According to ML-HSE06, Na2CoI4 (space group P21/m) has a high-frequency relative permittivity of 3.52.
According to ML-r²SCAN and r²SCAN+rVV10, InF3 (space group R-3) has a high-frequency relative permittivity of 2.22.
According to ML-HSE06, SrLaFeWO6 (space group P21/m) has a high-frequency relative permittivity of 5.41.
According to ML-r²SCAN+U and HSE06, SnV2(P2O7)2 (space group P1) has a high-frequency relative permittivity of 3.15.
According to ML-r2SCAN, SrY2S4 (space group Pnma) has a high-frequency relative permittivity of 5.43.
According to ML-r2SCAN, Ba3W4O11 (space group P-1) has a high-frequency relative permittivity of 6.84.
According to ML-HSE06, CsPt (space group P21/c) has a high-frequency relative permittivity of 7.21.
At the ML-r2SCAN level, Ba4Ta2O9 (space group P21212) shows a r2SCAN high-frequency relative permittivity of 3.82.
At the ML-HSE06, on the structure from r²SCAN+rVV10 level, Mg3Hf2S7 (space group Pnma) shows an electronic contribution to the relative permittivity at the HSE06 level of 6.25.
According to ML-r2SCAN, Mg2InNbN4 (space group Pmn21) has a high-frequency relative permittivity of 5.38.
At the ML-r2SCAN level, B3NO6 (space group C2) shows a r2SCAN high-frequency relative permittivity of 2.60.
At the ML-r2SCAN level, Ge7MoH4N12 (space group P63/m) shows a high-frequency relative permittivity of 4.83.
According to ML-HSE06, Li2Cu2O3 (space group C2/c) has a high-frequency relative permittivity of 4.20.
According to ML-r2SCAN, FrNa2Au3Cl12 (space group P-1) has a high-frequency relative permittivity of 3.29.
At the ML-r2SCAN level, K2CuAlAs2 (space group Ibam) shows a high-frequency relative permittivity of 7.45.
According to ML-r²SCAN and r²SCAN+rVV10, SrAgBiSe3 (space group P21/m) has a high-frequency relative permittivity of 8.9.